Surrogate-model predictions for materials that may not exist (not first-principles results).

| Formula | Space group | Case | Functional | Remark | Transition level above valence band (0/-1) [eV] |
|---|---|---|---|---|---|
| In$_{4}$As$_{3}$P | Pmm2 | Ge atom occupying a P lattice site | ML-r²SCAN+rVV10 with HSE06 band edges | further charges may be stable | 0.04 |